# A fitted model's guesses for known or invented materials

When BiTiSe2 (P2/c) is calculated with ML-r²SCAN, the resistivity times mean free path is 17.3 ×10⁻¹⁶ Ω m².
When the (100) surface plane of SnGaAgSe₄ (I-4) is calculated with ML-r²SCAN+rVV10, the filled surface states above valence top is 0.345 eV.